ML estimates for possibly hypothetical materials:

At the ML-r2SCAN+rVV10 with HSE06 band edges level, trigonal GaPO$_4$(0001) grown on tetragonal CdSiAs$_2$(110) shows a valence offset (film less substrate) of -3.60 eV.